Estimated by a model fitted to DFT

silicon carbide (SiC) (F-43m), interstitial Ba diffusion, 3C, q=+2
functional: ML-HSE06 hybrid DFT
migration barrier: 1.92 eV